# Approximate values from a learned model for real and hypothetical materials (not calculations)

Calculations on Pr2Mg6Ge3 (P-62m) with ML-r²SCAN yield a luminous transmittance T_lum for a 10 nm thin film of 15.9 %. Calculations on Be4V14Zn10O49 (Amm2) with ML-r²SCAN yield a Pugh's ratio B/G of 2.64.